Crystal	Functional	Remark	Static relative permittivity
amorphous Ge52Zn28Ga20 oxide	ML-r²SCAN	a learned potential made the glass	9.7